# Approximate values from a learned model for real and hypothetical materials

Fd$\bar{3}$m C(110)/Pnma GeS(001) interface, lattice match 2 by ML-r2SCAN+rVV10 (remark: this method failed a lab check) -> separation work 1.81 J/m^2